# Machine-learning estimates for materials that may not exist

Compound  Symmetry  Method  Hydrostatic bulk modulus [GPa]
Au2 La6 Pd1 Pt1  R3, No. 146  ML-DFT (r2SCAN)  47
Ca1 In2 Si4 Y1  Pmm2, No. 25  ML-DFT (r2SCAN)  65
Ga2 Pd5 Y1  I4/mmm, No. 139  ML-DFT (r2SCAN)  148
N2 Sc3 Sn1  P6_3/mmc, No. 194  ML-DFT (r2SCAN)  139